Estimates for ideal, clean interfaces

monoclinic TaTe$_2$(20$\bar{1}$) deposited on trigonal SiO$_2$(10$\bar{1}$0)
functional: ML-estimated r2SCAN+rVV10
remark: this method failed a lab check: work of separation
work of separation (WoS): 0.47 J/m^2

rhombohedral RbLaS₂(0001) grown on hexagonal InN(0001)A
functional: ML-estimated r2SCAN+rVV10
work of separation (WoS): 0.28 J/m^2

C2/m Ni3Sn4(100) on Pnma Sr2Ge(001)
functional: ML-estimated r2SCAN+rVV10
remark: this method failed a lab check: work of separation
work of separation (WoS): 1.8 J/m^2

cubic Fe$_4$N(111) deposited on α-Mg$_3$Sb$_2$(0001)
functional: ML-estimated r2SCAN+rVV10
remark: this method failed a lab check: work of separation
work of separation (WoS): 1.92 J/m^2

tetragonal W$_2$B(101) deposited on perovskite YCrO$_3$(001)
functional: ML-estimated r2SCAN+rVV10
remark: this method failed a lab check: work of separation
work of separation (WoS): 2.95 J/m^2

Pm-3n Nb3Au(100) on Fd-3m ZrW2(100)
functional: ML-estimated r2SCAN+rVV10
work of separation (WoS): 5.93 J/m^2

F-43m NbFeSb(110) on P63/mmc WSe2(0001)
functional: ML-estimated r2SCAN+rVV10
work of separation (WoS): 0.64 J/m^2

Pnma Pt3Ge2(001) on P2/c YTaO4(11-1)
functional: ML-estimated r2SCAN+rVV10
remark: this method failed a lab check: work of separation
work of separation (WoS): 0.5 J/m^2

monoclinic BiScO$_3$(010) deposited on cubic AgBr(110)
functional: ML-estimated r2SCAN+rVV10
work of separation (WoS): 0.77 J/m^2

Pm-3m LaZn(110) on Fm-3m Ir(111)
functional: ML-estimated r2SCAN+rVV10
work of separation (WoS): 4.03 J/m^2

Pt3Sn(111) on B-ended HfB2(0001) (aluminium diboride structure)
functional: ML-estimated r2SCAN+rVV10
remark: this method has passed no lab check, and failed one on pairs that react
interfacial cleavage energy: 3.5 J/m^2

Chevrel-phase Mo$_3$Te$_4$(10$\bar{1}$1) deposited on anti-Ruddlesden-Popper Ca$_4$P$_2$O(001)
functional: ML-estimated r2SCAN+rVV10
remark: this method failed a lab check: work of separation
work of separation (WoS): 0.74 J/m^2

orthorhombic HfTe$_5$(010) deposited on orthorhombic LaAsTe(101)
functional: ML-estimated r2SCAN+rVV10
remark: this method failed a lab check: work of separation
work of separation (WoS): 0.47 J/m^2

orthorhombic TlI(010) deposited on cubic BeS(110)
functional: ML-estimated r2SCAN+rVV10
work of separation (WoS): 0.28 J/m^2

hexagonal WC(11$\bar{2}$0) deposited on rhombohedral SrZrN$_2$(10$\bar{1}$4)
functional: ML-estimated r2SCAN+rVV10
remark: this method failed a lab check: work of separation
work of separation (WoS): 1.77 J/m^2

orthorhombic Cu$_2$SnTe$_3$(101) deposited on α-Ga(001)
functional: ML-estimated r2SCAN+rVV10
work of separation (WoS): 0.97 J/m^2

rhombohedral RbHoSe$_2$(10$\bar{1}$4) deposited on trigonal MgBr$_2$(0001)
functional: ML-estimated r2SCAN+rVV10
work of separation (WoS): 0.2 J/m^2

PtSi(011)/Ni(001) interface
functional: ML-estimated r2SCAN+rVV10
remark: this method has passed no lab check, and failed one on pairs that react
interfacial cleavage energy: 3.66 J/m^2

L21 Co$_2$FeAl(110) deposited on cubic ZnGa$_2$O$_4$(110)
functional: ML-estimated r2SCAN+rVV10
remark: this method failed a lab check: work of separation
work of separation (WoS): 1.77 J/m^2

orthorhombic TcP$_3$(100) deposited on antiperovskite K$_3$OI(110)
functional: ML-estimated r2SCAN+rVV10
work of separation (WoS): 0.46 J/m^2

hexagonal ScAl$_3$C$_3$(0001) deposited on spinel ZnCr$_2$O$_4$(111)
functional: ML-estimated r2SCAN+rVV10
work of separation (WoS): 2.16 J/m^2

tetragonal WB(001) deposited on hexagonal AlN(10$\bar{1}$0)
functional: ML-estimated r2SCAN+rVV10
remark: this method failed a lab check: work of separation
work of separation (WoS): 2.3 J/m^2

hexagonal TaSi$_2$(0001) deposited on face-centered cubic Ni(111)
functional: ML-estimated r2SCAN+rVV10
work of separation (WoS): 4.71 J/m^2

cubic Laves phase ZrW$_2$(110) deposited on NaCl-type NdTe(100)
functional: ML-estimated r2SCAN+rVV10
work of separation (WoS): 2.32 J/m^2

Pnma MoGe2(001) on Fm-3m AcH2(111)
functional: ML-estimated r2SCAN+rVV10
work of separation (WoS): 2.12 J/m^2

cubic Pd$_3$Sn(111) deposited on tetragonal TiAl$_3$(112)
functional: ML-estimated r2SCAN+rVV10
work of separation (WoS): 3.46 J/m^2

TiSi$_2$(001) [Cmcm] deposited on orthorhombic Na$_3$AgO$_2$(011)
functional: ML-estimated r2SCAN+rVV10
remark: this method failed a lab check: work of separation
work of separation (WoS): 1.38 J/m^2

C2/m CuAl(11-2) on Pm-3m LaPb3(110)
functional: ML-estimated r2SCAN+rVV10
work of separation (WoS): 1.77 J/m^2

orthorhombic YGe(001) deposited on tetragonal CoSn$_2$(110)
functional: ML-estimated r2SCAN+rVV10
work of separation (WoS): 1.89 J/m^2

rhombohedral LiPb(01$\bar{1}$2) deposited on α-W(110)
functional: ML-estimated r2SCAN+rVV10
work of separation (WoS): 2.35 J/m^2

hexagonal HfB$_2$(10$\bar{1}$1) deposited on hexagonal TaSi$_2$(0001)
functional: ML-estimated r2SCAN+rVV10
work of separation (WoS): 3.81 J/m^2

cubic ScPt$_3$(100) deposited on hexagonal NiSb(10$\bar{1}$1)
functional: ML-estimated r2SCAN+rVV10
work of separation (WoS): 3.34 J/m^2